Predictions of a model fitted to DFT for known or invented materials (not calculations):

hexagonal La(0001) on tetragonal BaTiO₃(110) was studied in ML-r2SCAN+rVV10 with HSE06 band edges (remark: this method failed a lab check), where its n-type SBH equals 0.02 eV. Within ML-r2SCAN+rVV10 with HSE06 band edges, fcc Pd(110) on orthorhombic Ag₂BaSnS₄(001) (remark: this method failed a lab check) is found to have an n-type SBH of 1.09 eV. orthorhombic SrNbO₃(100) on sulvanite-type Cu₃VSe₄(100), lattice match 3 was studied in ML-r2SCAN+rVV10 with HSE06 band edges (remark: this method failed a lab check), where its n-type SBH equals 0.34 eV. Within ML-r2SCAN+rVV10 with HSE06 band edges, fcc Cu(110) on cubic Gd₂O₃(110) (remark: this method failed a lab check; 4f levels left out) is found to have an n-type SBH of 1.76 eV. hexagonal MnSb(101̄0) on tetragonal AgInS₂(101) was studied in ML-r2SCAN+rVV10 with HSE06 band edges (remark: this method failed a lab check), where its n-type SBH equals 0.20 eV. Within ML-r2SCAN+rVV10 with HSE06 band edges, Fm-3m Cu(111) on P21/m In6S7(001) (remark: this method failed a lab check) is found to have an n-type SBH of 0.08 eV. Within ML-r2SCAN+rVV10 with HSE06 band edges, 1T-PdTe₂(0001) on hexagonal LaSeF(101̄2) (remark: this method failed a lab check) is found to have an n-type SBH of 1.27 eV. Within ML-r2SCAN+rVV10 with HSE06 band edges, P-3m1 SiTe2(0001) on Fdd2 Ba3P4(010) (remark: this method failed a lab check) is found to have an n-type SBH of 0.71 eV. Fm-3m Al(110) on R-3 BaSnF6(11-20) was studied in ML-r2SCAN+rVV10 with HSE06 band edges (remark: this method failed a lab check), where its n-type SBH equals 0.46 eV. Within ML-r2SCAN+rVV10 with HSE06 band edges, hexagonal La(0001) on cubic RuSi(100) (remark: this method failed a lab check) is found to have an n-type SBH of 0.44 eV. Within ML-r2SCAN+rVV10 with HSE06 band edges, PH₂(111) (Fm3̄m) on α-SnWO₄(100) (remark: this method failed a lab check) is found to have an n-type SBH of 0.07 eV. Within ML-r2SCAN+rVV10 with HSE06 band edges, TaN(101̄0) (P6̄m2) on cubic CdTe(110) (remark: this method failed a lab check) is found to have an n-type SBH of 0.76 eV. tetragonal VNi₃(001) on ZnP(100) (Pbca) was studied in ML-r2SCAN+rVV10 with HSE06 band edges (remark: this method failed a lab check), where its n-type SBH equals 0.98 eV. orthorhombic TiSi(210) on Ca₃P₂(001) (P4₂/nmc) was studied in ML-r2SCAN+rVV10 with HSE06 band edges (remark: this method failed a lab check), where its n-type SBH equals 0.61 eV. Within ML-r2SCAN+rVV10 with HSE06 band edges, fcc Al(100) on orthorhombic Ca₃GeO(121) (remark: this method failed a lab check) is found to have an n-type SBH of 0.83 eV. Within ML-r2SCAN+rVV10 with HSE06 band edges, rhombohedral Bi(011̄2) on orthorhombic LaYO₃(100) (remark: this method failed a lab check) is found to have an n-type SBH of 3.33 eV.